Neural-network predictions for real and hypothetical materials.

ML-r²SCAN run on HgNiO3 (space group R-3c), (01-12) surface finished: surface energy = 0.94 J/m2
ML-RPBE run on Co₂Sb₅ (101̄0) (space group P6₃/mmc, no. 194) finished: adsorption energy of N by RPBE = 1.34 eV
ML-r2SCAN+rVV10 run on Cu(001) on CaF2(111) (fluorite structure) (remark: this method failed a lab check) finished: work of separation = 0.45 J/m²
ML-r²SCAN run on BaTa₅Ni₃ (space group R3̄m, no. 166) finished: energy of formation = 0.00 eV/atom
ML-BEEF-vdW, on RPBE's structures run on Y3Cu4Au2 (space group C2/m), (001) surface finished: adsorption energy of CO by BEEF-vdW = -1.18 eV
an ML model of the study of adsorption in HSE06 (starting from r2SCAN's structures) run on CaLaSb₂ (101̄4) (space group R3̄m, no. 166) finished: adsorption energy of N by HSE06 = 0.31 eV
ML-r2SCAN+rVV10 run on Ge₂₂As₃₀Te₄₈ glass (remark: a learned potential made the glass) finished: Young's modulus = 22.4 GPa
ML-r2SCAN with HSE06 band edges run on interface between vanadium digermanide and zinc oxide (0001) (remark: this method failed a lab check) finished: electron barrier = -0.52 eV